* BaCa2MoN4 in Pbca, neutral N vacancy: ML-r2SCAN net magnetic moment of the vacancy supercell relative to the pristine supercell 1.010 Bohr magnetons
* YIrH6 in R-3m, neutral Y vacancy (VY): ML-r2SCAN+rVV10 net magnetic moment of the vacancy supercell relative to the pristine supercell 0.723 Bohr magnetons
* Cd2MgSnSe4 in Pmn2_1, neutral Se vacancy (VSe): ML-HSE06 net magnetic moment of the vacancy supercell relative to the pristine supercell 0.002 Bohr magnetons
* MgPdSn in P6_3/mmc, neutral Pd vacancy (VPd): ML-r2SCAN net magnetic moment of the vacancy supercell relative to the pristine supercell 0.001 Bohr magnetons
* Be4HfN4 in C2/c, neutral N vacancy (VN): ML-r2SCAN net magnetic moment of the vacancy supercell relative to the pristine supercell 0.139 Bohr magnetons
* Al5O7 in Pc, neutral Al vacancy (VAl): ML-r2SCAN net magnetic moment of the vacancy supercell relative to the pristine supercell 0.616 Bohr magnetons
* SiSb3Mo2Pd3S15 in Pm, neutral S vacancy (VS): ML-HSE06+D3 net magnetic moment of the vacancy supercell relative to the pristine supercell 0.001 Bohr magnetons
* ScAl3Fe4Co30 in R-3m, neutral Sc vacancy: ML-r2SCAN net magnetic moment of the vacancy supercell relative to the pristine supercell 2.086 Bohr magnetons
* Ge4As2Te7 in R-3m, neutral Te vacancy (VTe): ML-r2SCAN+rVV10 net magnetic moment of the vacancy supercell relative to the pristine supercell 0.002 Bohr magnetons
* AgCdInSe3 in C222_1, neutral Ag vacancy (VAg): ML-r2SCAN+rVV10 net magnetic moment of the vacancy supercell relative to the pristine supercell -0.001 Bohr magnetons
* Tl2ZrSe3 in P21/m, neutral Se vacancy: ML-r2SCAN+rVV10 net magnetic moment of the vacancy supercell relative to the pristine supercell 0.000 Bohr magnetons
* Ga2AsSe in R-3m, neutral Se vacancy (VSe): ML-r2SCAN net magnetic moment of the vacancy supercell relative to the pristine supercell -0.001 Bohr magnetons
* YZr4F4 in C2/m, neutral F vacancy (VF): ML-r2SCAN net magnetic moment of the vacancy supercell relative to the pristine supercell 0.005 Bohr magnetons
* HgIr2 in P6_3/mmc, neutral Ir vacancy (VIr): ML-r2SCAN net magnetic moment of the vacancy supercell relative to the pristine supercell -0.001 Bohr magnetons
* Ni2Ta in I4_1/amd, neutral Ni vacancy (VNi): ML-r2SCAN net magnetic moment of the vacancy supercell relative to the pristine supercell 0.002 Bohr magnetons
* W8Nb5Te26 in Ama2, neutral Te vacancy (VTe): ML-r2SCAN+rVV10 net magnetic moment of the vacancy supercell relative to the pristine supercell 0.003 Bohr magnetons
* TiIrO4 in Cmmm, neutral O vacancy (VO): ML-r2SCAN net magnetic moment of the vacancy supercell relative to the pristine supercell 0.026 Bohr magnetons
* HfTh3Co3Rh3Au4 in P-62m, neutral Th vacancy (VTh): ML-r2SCAN net magnetic moment of the vacancy supercell relative to the pristine supercell 0.080 Bohr magnetons
* SrSbO3 in Pnma, neutral O vacancy: ML-r2SCAN net magnetic moment of the vacancy supercell relative to the pristine supercell -0.002 Bohr magnetons
* RbSmO2 in P6_3/mmc, neutral O vacancy (VO): ML-r2SCAN (remark: 4f moments left out) net magnetic moment of the vacancy supercell relative to the pristine supercell 0.007 Bohr magnetons
* Lu9Si2GeN6 in I4/mmm, neutral N vacancy (VN): ML-r2SCAN net magnetic moment of the vacancy supercell relative to the pristine supercell 0.000 Bohr magnetons
* SnTe2 in I-42d, neutral Sn vacancy (VSn): ML-r2SCAN+rVV10 net magnetic moment of the vacancy supercell relative to the pristine supercell 0.000 Bohr magnetons
* RbMn4Se8 in R-3m, neutral Se vacancy: ML-r2SCAN+rVV10 net magnetic moment of the vacancy supercell relative to the pristine supercell 1.792 Bohr magnetons
* Ac2S3 in Pnma, neutral S vacancy (VS): ML-r2SCAN net magnetic moment of the vacancy supercell relative to the pristine supercell 0.003 Bohr magnetons